* InGd₄AgO₈ (space group #65): ML-r2SCAN meta-GGA energy offset of the second conduction band from the first 1.80 eV
* InLiTeS (space group #9): ML-r2SCAN+rVV10 energy offset of the second conduction band from the first 0.70 eV
* MgBeB14 (space group Imma): ML-r2SCAN meta-GGA energy offset of the second conduction band from the first 0.96 eV
* C₇H₁₂Cl₆N₆O₆ (space group #51): ML-r2SCAN meta-GGA energy offset of the second conduction band from the first 0.00 eV
* Pb₃H₇IN₆ (space group #12): ML-r2SCAN+rVV10 energy offset of the second conduction band from the first 0.58 eV
* Hf₄RbK₇S₁₂ (space group #163): ML-r2SCAN+rVV10 energy offset of the second conduction band from the first 0.03 eV
* ScCsO₂ (space group #194): ML-r2SCAN+rVV10 energy offset of the second conduction band from the first 0.35 eV
* Al₂Te₂Se (space group #11): ML-r2SCAN+rVV10 energy offset of the second conduction band from the first 0.17 eV
* InK₂Rb₃Cl₆ (space group #12): ML-r2SCAN+rVV10 energy offset of the second conduction band from the first 0.54 eV
* LiHgAsO4 (space group P1): ML-r2SCAN+rVV10 energy offset of the second conduction band from the first 2.89 eV
* C₁₄H₁₃N₃O₄S₂ (space group #2): ML-r2SCAN+rVV10 energy offset of the second conduction band from the first 0.08 eV
* Mo₆SnSm₄CaO₂₇ (space group #15): ML-r2SCAN meta-GGA energy offset of the second conduction band from the first 0.01 eV